Learned estimates of DFT results for known or invented materials (not simulated directly)

ML-r2SCAN+rVV10 and r2SCAN gives MgAl2Te4 [I-4] a band strength A of the most intense IR absorption of 684 km/mol. ML-r2SCAN meta-GGA gives LaSeCl [P6̄m2] a band strength A of the most intense IR absorption of 449 km/mol. ML-r2SCAN+rVV10 and r2SCAN gives Ca₂TiS₄ [Pbam] a band strength A of the most intense IR absorption of 1575 km/mol. ML-r2SCAN meta-GGA gives C6H24N4O8 [P-1] a band strength A of the most intense IR absorption of 2384 km/mol. ML-r2SCAN+rVV10 and r2SCAN gives BePt₄S₅ [P4̄m2] a band strength A of the most intense IR absorption of 206 km/mol. ML-r2SCAN meta-GGA predicts that LaYO₂(O₂) [P2₁/m] has a band strength A of the most intense IR absorption of 956 km/mol. ML-r2SCAN meta-GGA gives SrV2O6 [C2/m] a band strength A of the most intense IR absorption of 3602 km/mol. ML-r2SCAN+U+rVV10 and HSE06 gives C₁₀H₆CuN₄NiO₄ [P4₂/mmc] a band strength A of the most intense IR absorption of 1967 km/mol. ML-r2SCAN meta-GGA predicts that GdGe₃N₅ [P2₁2₁2₁] has a band strength A of the most intense IR absorption of 1195 km/mol. ML-r2SCAN+U and HSE06 predicts that MgNiZrO₄ [P1] has a band strength A of the most intense IR absorption of 740 km/mol. ML-r2SCAN+rVV10 and r2SCAN predicts that Cs4Bi2CaBr12 [C2/m] has a band strength A of the most intense IR absorption of 568 km/mol. ML-r2SCAN meta-GGA gives ScInTeO₆ [C2/c] a band strength A of the most intense IR absorption of 1201 km/mol. ML-r2SCAN meta-GGA gives SrSn(BO₃)₂ [R3̄] a band strength A of the most intense IR absorption of 5285 km/mol. ML-r2SCAN meta-GGA predicts that BaZrGe₂O₇ [P1] has a band strength A of the most intense IR absorption of 1296 km/mol. ML-r2SCAN+U and HSE06 predicts that SrMo₃O₆(SbO₄)₂ [P2₁/m] has a band strength A of the most intense IR absorption of 3743 km/mol. ML-r2SCAN+U and HSE06 gives SrMo(GaO3)2 [R-3] a band strength A of the most intense IR absorption of 2713 km/mol. ML-r2SCAN+U and HSE06 predicts that SrMo₂O₃(PO₄)(P₂O₇) [Cc] has a band strength A of the most intense IR absorption of 3365 km/mol. ML-r2SCAN+rVV10 and r2SCAN gives Sr₂SiS₄ [P2₁] a band strength A of the most intense IR absorption of 395 km/mol. ML-r2SCAN and HSE06 predicts that Sb₃O₄F [P2/c] has a band strength A of the most intense IR absorption of 1304 km/mol. ML-r2SCAN+U and HSE06 predicts that β-nickel(II) pyrophosphate has a band strength A of the most intense IR absorption of 2263 km/mol. ML-r2SCAN+rVV10 and HSE06 predicts that Zn(AsF₆)₂ (zinc hexafluoroarsenate) [P4₂/n] has a band strength A of the most intense IR absorption of 682 km/mol. ML-r2SCAN meta-GGA predicts that CdCrO4 [Cmcm] has a band strength A of the most intense IR absorption of 1471 km/mol. ML-PBEsol+U gives MgGa₂SiO₆ [Aem2] a band strength A of the most intense IR absorption of 936 km/mol. ML-r2SCAN meta-GGA gives SrLi₂CaH₂O₄ [P1̄] a band strength A of the most intense IR absorption of 1014 km/mol.